Values estimated by a neural network for materials that may not exist.

When Na8CdIn6HfS16 (space group P2/m) is calculated with ML-HSE06, the ΔE_f is -1.09 eV per atom.